Approximate values from a learned model:

| Compound | Space group | Method | Remark | Result |
|---|---|---|---|---|
| Ba6NiAg | P-31c | ML-r2SCAN | - | estimated band gap E_g 0.00 eV |
| amorphous S33La17Te50 | - | ML-r2SCAN+rVV10 | a learned potential made the glass | modulus of elasticity in tension 25.9 GPa |